ML-r²SCAN gives Th3Ni3Sn4 (I-43d) a Young's modulus of 93 GPa.
ML-r²SCAN predicts that monoclinic Au33Cu5Ga22Y2Ca3 (C2/m) has a mean interband ε2 from 800 to 2500 nm of 58.
ML-r²SCAN predicts that Sn5Pb3 (P63/mcm) has a reflectance (633 nm) of 78 %.
ML-r²SCAN gives DyBi2O4F (P4/mmm) a mean longitudinal polar phonon of 51 meV.